ML-r2SCAN+rVV10 predicts that In3Ga2P5 in I-4m2 has a formation enthalpy of -0.40 eV per atom.

ML-r²SCAN gives barium selenite (BaSeO3) in #161 a total (electronic + ionic) dielectric constant of 11.7.

ML-r2SCAN with HSE06 band edges predicts that MoN on 3C-SiC(001) (remark: this method failed a lab check) has an n-type Schottky barrier height of 0.29 eV.

ML-r2SCAN with HSE06 band edges predicts that K on Ba's site in BaPdTeO6 in P312 (remark: further charges may be stable) has a (0/-1) acceptor level above the valence band of 0.72 eV.

ML-r2SCAN+rVV10 with HSE06 band edges gives Se on As's site in ZnAs2O4 in P21/c (in the growth that favours it most) (remark: further charges may be stable) a midgap formation energy of 1.84 eV.

ML-r2SCAN with HSE06 band edges predicts that the LaS/4H-SiC(000-1) metal-semiconductor junction (remark: this method failed a lab check) has an n-type Schottky barrier height of 2.75 eV.

ML-r2SCAN+rVV10 gives La(001) on Mo-ended Mo2B(001) (CuAl2 structure) (remark: this method failed a lab check) a reversible work per unit area to separate the interface into two free surfaces of 2.95 J/m^2.

ML-DD-RSH-CAM predicts that the point defect O_P in Hg3Bi2P12Ru in #38 (remark: further charges may be stable) has a (+1/0) donor level above the valence band of 0.73 eV.

an ML model of a dielectric-dependent hybrid + SOC predicts that the interface of YInO3 with BaZrO3, strained to SrZrO3 (001) (remark: this method failed a lab check) has a conduction band offset Ec(BaZrO3) − Ec(YInO3) of 0.20 eV.

ML-r2SCAN+rVV10 gives the (010) surface of Ag16SbSn7Te8S16 in Cm a γ_surf of 0.41 J/m^2.

ML-HSE06 + SOC predicts that In0.75Ga0.25As0.5Sb0.5/AlSb on GaSb(001) (remark: this method failed a lab check) has a conduction band offset Ec(AlSb) − Ec(In0.75Ga0.25As0.5Sb0.5) of 1.08 eV.

ML-r2SCAN+rVV10 predicts that the (010) surface of BaLa3Te3Rh in Cmmm has a work function Φ of 2.46 eV.